* AgZn2GaTe4 (space group R-3): ML-r²SCAN CBM effective mass 0.129 m_0
* ordered Mg1.5Zn0.5TaF8 (space group Cmmm): ML-r²SCAN CBM effective mass 17.5 m_0
* Ra5V3O12F (space group P63/m): ML-r2SCAN+rVV10 CBM effective mass 11.6 m_0
* KHCNO4 (space group I4_1/amd): ML-HSE06 with spin-orbit coupling where it matters CBM effective mass 4.0 m_0
* Mo2H21CSe8N7 (space group P-1): ML-r2SCAN+rVV10 CBM effective mass 5.1 m_0
* Li4Ca3Si2N6 (space group C2/c): ML-r2SCAN+rVV10 CBM effective mass 0.94 m_0
* RbBePO4 (space group Pna21): ML-r²SCAN CBM effective mass 0.52 m_0
* SrGeS2 (space group R-3m): ML-r2SCAN+rVV10 CBM effective mass 0.31 m_0
* TiW3(PO4)6 (space group P1): ML-r2SCAN+U CBM effective mass 7.4 m_0
* MgTcN2 (space group R-3m): ML-HSE06 with spin-orbit coupling where it matters, over all directions CBM effective mass 1.01 m_0
* BaLaCuSnO6 (space group Cm): ML-r2SCAN+U CBM effective mass 2.20 m_0
* BiAsS3 (space group Pna2_1), carriers: electrons: ML-HSE06 with spin-orbit coupling where it matters, over all directions CBM effective mass 0.61 m_0
* C5H9LuN2O8 (space group C222_1): ML-r2SCAN+rVV10 CBM effective mass 6.8 m_0
* andalusite-type Al2GeO5: ML-r2SCAN, without spin-orbit coupling, over all directions CBM effective mass 0.44 m_0
* Mg3BI2BrN4 (space group P-6m2): ML-r2SCAN+rVV10 CBM effective mass 0.46 m_0
* CaMnBeP2 (space group P-3m1): ML-r2SCAN+rVV10 CBM effective mass 0.67 m_0